These calculated values have been blurred a little, so none is exact.

In the case of beryllium occupying germanium or silicon sites at the interface of silicon grown on (001)-oriented Si0.75Ge0.25 (1.66×10¹⁴ cm⁻²) (remark: the alloy is an ordered stand-in), the energy of transfer from bulk Si0.75Ge0.25 to bulk silicon from approximate HSE is about 0.20 eV.
Applied to the Si0.5Ge0.5/Si(001) heterojunction with Te on an interfacial Ge or Si site (1.69×10¹⁴ cm⁻²) (remark: the alloy is an ordered stand-in), approximate HSE gives the ΔE_seg (Si0.5Ge0.5 bulk → interface) as -0.18 eV.
Using approximate r2SCAN (VASP, relaxed), we find that the ΦBn shift for B_Ge on the film side of the a-Ti0.33(Si,Ge)0.67/Si0.5Ge0.5 interface (site 4, coordinated by 4 Ti and 3 Si, sample 2) is -0.05 eV.
For Be migration by the vacancy mechanism in InP (F-43m, zinc-blende, on In's site, paired with a vacancy of In, charge -4) (remark: The guest and the vacancy have formal charges of one sign, so they may repel, and be kept together only by the definition), the barrier to long-range migration in three dimensions expected from approximate HSE is 2.41 eV.
The table lists the approximate r²SCAN (0/−2) CTL above the VBM for an interstitial O atom adjacent to substitutional Ti on the Si site in 4H-silicon carbide (P63mc, No. 186) as 2.2 eV.
The conduction band offset Ec(Cd0.125Mg0.875S) − Ec(GaP0.5625Sb0.4375) obtained with approximate HSE06 + SOC for GaP0.5625Sb0.4375/Cd0.125Mg0.875S on GaAs(110) (remark: this method failed a lab check: barrier for electrons) is about -0.05 eV.
We report the approximate r2SCAN+rVV10 with HSE06 band edges valence band offset Ev(Mo0.75W0.25S2) − Ev(MoSeTe) for MoSeTe/MoxW1−xS2 (x = 0.75) bilayer (remark: this method failed a lab check: barrier for holes) as about -1.0 eV.
Based on approximate r²SCAN, the dopant–vacancy binding energy (positive for a bound pair) for migration of the Ag_Au–V_Au pair in cubic Au (gold) (Fm-3m, No. 225, fcc) is estimated at 0.11 eV.
According to approximate PBE0, the (+1/−1) CTL above the VBM for the O self-interstitial adjacent to substitutional Ta on the Hf site in monoclinic HfZrO4 (HZO) (Pc, No. 7, ordered alloy phase) equals about 2.4 eV.
Question: For Be on Ga's site next to P on N's site in wurtzite GaN (P63mc) (remark: Be_Ga–P_N(+5) can rearrange into a lower defect; Be_Ga–P_N(+5) has rearranged away from the named sites; Be_Ga–P_N(+5) may not be converged; Be_Ga–P_N can rearrange into a lower defect), what is the metastable (+5/+4) CTL above the VBM in approximate HSE? Answer: about 0.88 eV.
The short answer is that the approximate HSE (+2/+1) CTL below the CBM for substitutional Zr on the Al site adjacent to substitutional Ti on the Al site in α-alumina is about 3.99 eV.
The approximate r²SCAN functional places the diffusivity activation energy EA for migration of the W_Cu–V_Cu pair in cubic Cu (copper) (Fm-3m, No. 225, fcc) at about 2.28 eV.
Approximate r²SCAN puts the binding energy (Si_Hf^0 + Ta_Hf^+1 -> (Si_Hf–Ta_Hf)^+1, isolated defects minus complex) for Si on Hf's site next to Ta on Hf's site in HfZrO4 (Pc, an ordered alloy) at about 0.4 eV.
Result for vanadium migration by the vacancy mechanism in Ag (Fm-3m, fcc, on Ag's site, paired with a vacancy of Ag), approximate r²SCAN level, vacancy formation energy: 1.17 eV.
When P63/mmc La(0001) on P-3m1 PtSe2(0001) is treated with approximate r2SCAN+rVV10, the work of separation W_sep is about 2.62 J m-2.
The table lists the approximate r2SCAN (VASP, on a learned potential's structure, mesh ang: 32) segregation energy per point defect for the Ir Σ9(221) GB with Cl segregated to both the expanded and the compressed substitutional site as -3.19 eV.
Note that the approximate HSE binding energy (neutral defects, isolated defects minus complex) for an oxygen–hafnium divacancy in tetragonal HfSiO4 (hafnium silicate) (I41/amd, No. 141) is 6.04 eV.
